Output of a DFT surrogate for materials that may not exist (not simulated directly).

ML-r2SCAN meta-GGA run on tin (#141), single indium impurity atom finished: solution enthalpy referenced to the pure solute element = 0.16 eV
ML-HSE06 hybrid DFT run on ZnNiIn4Fe4F30 (#2) finished: estimated energy gap = 2.65 eV
ML-HSE06 hybrid DFT run on PaO(BO3) (#51) finished: estimated energy gap = 4.69 eV
ML-HSE06 hybrid DFT run on Ca3(YO3)2 (#167), (0001) facet, from the bulk band edges finished: ionization energy = 5.35 eV
ML-HSE06 + SOC run on SiGe (18.75% Ge)–Ge heterointerface (substrate: Si0.75Ge0.25(001)) (remark: this method failed a lab check) finished: VBO (Si0.8125Ge0.1875 relative to Ge) = -0.84 eV
ML-HSE06 hybrid DFT run on Ra2AlAuO4 (P21/m) finished: estimated energy gap = 3.24 eV
ML-r2SCAN meta-GGA run on Sr2InGe3 (#62) finished: formation energy = -0.57 eV per atom
ML-r2SCAN meta-GGA run on Zn3Sb2Ga (#111) finished: formation energy = 0.00 eV per atom
ML-r2SCAN meta-GGA run on Na4Ga3Si3O12Cl (P-43n) finished: hole mass = 25.8 m_0
an ML model of the study of a defect (r²SCAN, against HSE06's band edges, with one trapped carrier's self-interaction removed) run on GaAl7O12 (R-3), Zn on Ga's site (remark: further charges may be stable) finished: formation energy of the defect with the Fermi level at mid-gap, under growth conditions that favour it = -0.06 eV
ML-r²SCAN+rVV10 with HSE06 band edges run on tetragonal Ni2B(211)/C-type Pr2O3(110) stack (remark: this method failed a lab check; 4f levels left out) finished: Φ_Bn = 1.94 eV
ML-r2SCAN meta-GGA run on GdNb7O19 (#188), Gd_Nb–Nb_Gd double antisite, charge: 0 finished: E_f (close antisite pair) = 1.99 eV